Machine-learning estimates, not calculations

| Formula | Theory | Work of separation W_sep [J m-2] |
|---|---|---|
| Ti₂O(0001) covered by Ti₈C₅(0001) | estimated r2SCAN+rVV10 | 5.78 |
| ZrTe(11-20) covered by AlB₂(0001) | estimated r2SCAN+rVV10 | 2.07 |